Output of a DFT surrogate for materials that may not exist (not calculations):

Calculations on cubic caesium fluoride (Pm-3m, #221) with ML-r²SCAN yield a modulus of elasticity in shear of 14.4 GPa.
Calculations on amorphous K24.4Nb9.5Al7.2Hf4.1O54.9 with ML-r²SCAN (remark: a learned potential made the glass) yield a dielectric constant κ (static) of 9.9.
Calculations on triclinic Al2Si4O11 (P-1, #2) with ML-r2SCAN+rVV10 yield an incompressibility of 55 GPa.
Calculations on a solid solution of strontium in silver at a temperature of 850 K with ML-r²SCAN yield a free energy of solute segregation to grain boundaries of -0.84 eV.
Calculations on tetragonal V2B (I4/m, #87) with ML-r²SCAN yield a predicted bandgap energy of 0.00 eV.
With ML-r2SCAN+U, we obtain for the (100) surface of CoSb2O6 (P42/mnm) (from the bulk band edges) an IP of 7.91 eV.
Calculations on Br at an interstitial site in orthorhombic BaSiAs (Imm2, #44) with an ML model of the study of a defect (r2SCAN+rVV10, against HSE06's band edges) (remark: further charges may be stable) yield an E_form (mid-gap Fermi level, growth conditions favoring the defect) of 2.20 eV.
With ML-HSE06, we obtain for monoclinic La3YTcPo3O14 (P2_1/m, #11) an optical permittivity ε_opt of 4.91.
With ML-r²SCAN, we obtain for a crystalline WZr/HfSiO4 gate stack (remark: a learned potential made the glass) an unrelaxed W_sep of 2.81 J/m2.
Calculations on the (100) face of tetragonal Cs2Li2TiS4 (P4_2/mcm, #132) with ML-r2SCAN+rVV10 yield an IP of 4.65 eV.
Calculations on HfTe2/ML WSSe (S side down) with ML-r2SCAN+rVV10 yield an unrelaxed work of adhesion of 0.26 J/m2.
Calculations on NbSe2/ML SnSe2 with ML-r2SCAN+rVV10 yield an unrelaxed work of adhesion of 0.25 J/m2.
Calculations on a neutral missing Ir atom in orthorhombic CrIr2 (Immm, #71) (Ir-rich) with ML-LDA yield an E_f of 2.61 eV.
With ML-r2SCAN with hybrid band edges, we obtain for Ba0.8Al0.2O1.1/Ge (remark: a learned potential made the glass; this method failed a lab check) a conduction band offset of Ba0.8Al0.2O1.1 with respect to Ge of 2.07 eV.
With ML-HSE06 + spin-orbit coupling, we obtain for the junction between Al0.125Ga0.875As0.5P0.5 and Al0.625Ga0.375As0.25P0.75, strained to AlAs0.0625P0.9375 (001) (remark: this method failed a lab check) a valence band offset of Al0.125Ga0.875As0.5P0.5 with respect to Al0.625Ga0.375As0.25P0.75 of 0.47 eV.
Calculations on LaY2Sb3 (Immm) with ML-r2SCAN+rVV10 yield a modulus of elasticity in shear of 37.5 GPa.